# Properties predicted by machine learning

Bi2Se2Te [R3m, #160]
functional: ML-r2SCAN+rVV10
hole mass: 0.50 m₀